Estimated by a model fitted to DFT

## Ga₂O₃(100) (C2/m)/RuSe₂(100) (Pa3̄) interface
ML-predicted r2SCAN+rVV10 results
work of separation (WoS): 0.48 J/m^2

## MoN(112̄0) (P6₃mc)/Ge(110) (Fd3̄m) interface
ML-predicted r2SCAN+rVV10 results
remark: this method failed a lab check: work of separation
work of separation (WoS): 2.3 J/m^2

## Cu(110) (Fm3̄m)/ZrO₂(111) (Fm3̄m) interface
ML-predicted r2SCAN+rVV10 results
remark: this method failed a lab check: work of separation
work of separation (WoS): 1.08 J/m^2

## V₂AlC(0001) (P6₃/mmc)/TiTc(110) (Pm3̄m) interface
ML-predicted r2SCAN+rVV10 results
work of separation (WoS): 5.71 J/m^2

## BiOI(001) (P4/nmm)/InGaP₂(100) (P4̄m2) [zincblende (110)] interface
ML-predicted r2SCAN+rVV10 results
work of separation (WoS): 0.27 J/m^2

## Pm-3m TiRe(110) on Pm-3n Nb3Pt(110)
ML-predicted r2SCAN+rVV10 results
work of separation (WoS): 5 J/m^2

## TaNi₃(100) (Pmmn)/Nb₂Se(100) (C2/m) interface
ML-predicted r2SCAN+rVV10 results
work of separation (WoS): 2.94 J/m^2

## Zr₅Te₆(101̄1) (P3̄m1)/FeSe₂(101) (Pnnm) interface
ML-predicted r2SCAN+rVV10 results
remark: this method failed a lab check: work of separation
work of separation (WoS): 0.77 J/m^2

## Ru₂Si(100) (Pnma)/Ir₄Si₅(001) (P2₁/m) interface
ML-predicted r2SCAN+rVV10 results
work of separation (WoS): 4.92 J/m^2

## CoGe₂(110) (Cmce)/TiH₂(101) (I4/mmm) interface
ML-predicted r2SCAN+rVV10 results
work of separation (WoS): 2.48 J/m^2

## Cd(101̄1) (P6₃/mmc)/FeGa₃(101) (P4₂/mnm) interface
ML-predicted r2SCAN+rVV10 results
remark: this method failed a lab check: work of separation
work of separation (WoS): 1.88 J/m^2

## Pd₂Si(0001) (P6̄2m)/YH₂(111) (Fm3̄m) interface
ML-predicted r2SCAN+rVV10 results
work of separation (WoS): 2.63 J/m^2